crystal & space group & system & theory & remark & result \\
\hline
ScHfRuCu & P4mm & - & ML-r2SCAN & - & bare plasma frequency ω$_{pl}$ 4.6 eV \\
Cu$_{3}$Na$_{3}$Zr$_{8}$ & R$\bar{3}$m, No. 166 & - & ML-r2SCAN & - & bare plasma frequency ω$_{pl}$ 2.2 eV \\
a-Hf-Sc-La-O-N (cation ratio Hf:Sc:La = 61:25:14, N/(N+O) = 0.08) & - & - & ML-r²SCAN+rVV10 & a learned potential made the glass & formation energy per atom (E$_{form}$) -3.6 eV atom⁻¹ \\
amorphous SiO$_{2}$–HfO$_{2}$ dielectric stack incorporating a layer of Po–Na–O with cation fractions of 50% Po and 50% Na & - & - & ML-r2SCAN & a learned potential made the glass; this method failed a lab check; the HfO2 is largely crystalline & ΔV$_{th}$ -1.29 V \\
amorphous Ca43Y29Mg20Al8 oxide & - & - & ML-r²SCAN+rVV10 & a learned potential made the glass & formation energy per atom (E$_{form}$) -3.3 eV atom⁻¹ \\
Nb$_{0.8}$Mg$_{0.2}$O$_{1.89}$N$_{0.21}$ on a GaN substrate & - & - & ML-r²SCAN with hybrid band edges & a learned potential made the glass; this method failed a lab check & CBO (insulator minus the semiconductor) 0.7 eV \\
a-AlHfYZrO$_{x}$ (Al:Hf:Y:Zr = 74:11:10:5) & - & - & ML-r2SCAN & a learned potential made the glass & zero-frequency dielectric constant 11 \\
In(101)/trigonal La$_{2}$O$_{3}$(0001) stack & - & - & ML-r²SCAN+rVV10 & this method failed a lab check & ideal work of separation (W$_{sep}$) 0.6 J m-2 \\
Fm-3m TiN(100) on Fd-3m Si(110) & - & - & ML-r²SCAN+rVV10 with HSE06 band edges & this method failed a lab check & Schottky barrier to the conduction band 0.8 eV \\
amorphous Si89Co11 oxynitride with 49% N & - & - & ML-r2SCAN & a learned potential made the glass & zero-frequency dielectric constant 6.8 \\
Zn$_{3}$TeS$_{2}$ & Cc, No. 9 & (010) facet & ML-r2SCAN & - & ionization energy 5.9 eV \\
a-Si–C–O–H (10 at.% Si, 73 at.% C, 4 at.% O and 13 at.% H, 2.606 g/cm3) & - & - & ML-r²SCAN+rVV10 & a learned potential made the glass & Young's modulus E 296 GPa \\
V(110)/ML PtSe$_{2}$ & - & - & ML-r²SCAN+rVV10 with HSE06 band edges & this method failed a lab check & Schottky barrier to the conduction band 1.5 eV \\
Y4CoAu & P-1 & - & ML-r2SCAN & - & estimated E$_{gap}$ 0.0 eV \\
Ca$_{2}$Mg$_{2}$Sc$_{2}$Al$_{3}$Cu$_{8}$Sn$_{5}$ & C2/m, No. 12 & - & ML-r2SCAN & - & modulus of elasticity in shear 50 GPa \\
ScZn on AlGaN2(0001) & - & - & ML-r2SCAN & - & interface energy per unit area -0.6 J m-2 \\
a-Si-Ta-O-N (cation ratio Si:Ta = 86:14, N/(N+O) = 0.41) & - & - & ML-r²SCAN with HSE06's shift & a learned potential made the glass; this method failed a lab check & estimated band gap energy by the Tauc method 3.8 eV \\
TiV$_{2}$Tc$_{3}$ & P1, No. 1 & - & ML-r2SCAN & without LO-TO splitting & maximum zone-center phonon frequency (no LO-TO splitting) 329 cm⁻¹ \\
Au$_{2}$Al$_{2}$SeS$_{3}$ & C2, No. 5 & point defect Au$_{Al}$, in the growth regime where the defect forms most readily & ML-r²SCAN with HSE06 band edges & further charges may be stable & formation energy for E$_{F}$ in the middle of the band gap 1.4 eV \\
Cd2SeS & P3m1 & S on Cd's site & ML-HSE06 & further charges may be stable & (−/0) defect level above the top of the valence band 1.4 eV \\
Re(10$\bar{1}$0)/ML antimonene & - & - & ML-r²SCAN+rVV10 with HSE06 band edges & this method failed a lab check & Schottky barrier to the conduction band 1.0 eV \\
AlGaSb (31.25% Al)/InAlAs (50% In) on a (110) In$_{0.9375}$Ga$_{0.0625}$As substrate & - & - & ML-HSE06 + SOC & this method failed a lab check & CBO (second layer − the first layer) -0.7 eV \\
Mn$_{2}$Co$_{3}$O & P$\bar{3}$m1, No. 164 & (10$\bar{1}$2) facet & ML-r2SCAN & - & E$_{surf}$ 1.8 J m-2 \\
Ca$_{4}$Cu$_{3}$S$_{5}$ & P6$_{3}$/mmc, No. 194 & (0001) facet & ML-r2SCAN & - & E$_{surf}$ 0.6 J m-2 \\
Pd$_{2}$GaC$_{6}$ & P4/mmm, No. 123 & - & ML-GW (G0W0 from r²SCAN) & - & estimated E$_{gap}$ 0.8 eV \\
Mn2Ag10Sn3Ge5S20 & P1 & Ge vacancy, in the growth that favours it most & ML-r²SCAN+rVV10 with HSE06 band edges & further charges may be stable & formation energy for E$_{F}$ in the middle of the band gap 1.6 eV \\
LaPt3As & I4mm & - & ML-r2SCAN & - & modulus of elasticity in shear 50 GPa \\
Ag$_{2}$ZrF$_{6}$ & P$\bar{6}$2m, No. 189 & point defect Co$_{Zr}$ & ML-r²SCAN with HSE06 band edges & further charges may be stable & (0/+) defect level above the top of the valence band 0.8 eV \\
GaP & F-43m & Ho on Ga's site, in the growth that favours it most & ML-r²SCAN with HSE06 band edges & further charges may be stable & formation energy for E$_{F}$ in the middle of the band gap 2.5 eV \\
MnRhPdIn & P21/m & - & ML-r2SCAN & - & bare plasma frequency ω$_{pl}$ 3.8 eV \\
a-As–Se–S (50 at.% As, 34 at.% Se and 16 at.% S) & - & - & ML-r²SCAN+D3 & a learned potential made the glass & formation energy per atom (ΔE$_{f}$) 0.0 eV atom⁻¹ \\
MgV2Ga6 & R-3m & (11-23) surface & ML-r2SCAN & - & WF 4.2 eV \\